formula; space group; method; electron effective mass along c [m_0]
CaTeO4; I41/a; ML-r2SCAN meta-GGA; 0.57
TlInCl4; P21/c; ML-r²SCAN+rVV10; 1.15
FrCeZnO3; Cmcm; ML-r²SCAN+rVV10; 0.47
Cs4Cd2Br3ClF4; R3m; ML-r²SCAN+rVV10; 0.62
Sr3O4; P42/mbc; ML-r2SCAN meta-GGA; 0.96
KNaGa6H12O4; P-42m; ML-r2SCAN meta-GGA; 0.64
Rb3Gd(PO4)2; P-3m1; ML-r2SCAN meta-GGA; 26.0
Mn4Sb2AsPO12; Pnma; ML-r²SCAN+U; 0.66
CsVF6; R-3; ML-r2SCAN meta-GGA; 22.9
Sr2CaZnF8; P-3; ML-r2SCAN meta-GGA; 0.60
LaSiAs2P; P21; ML-r2SCAN meta-GGA; 0.63
GdSiBO5; P21/c; ML-r2SCAN meta-GGA; 29
Zn2InO5; Imm2; ML-r2SCAN meta-GGA; 3.4
KNaNiF6; P312; ML-r2SCAN meta-GGA; 18.4
K4MgF6; R-3c; ML-r²SCAN+rVV10; 0.57
NaBC4S8; P1; ML-r2SCAN meta-GGA; 3.1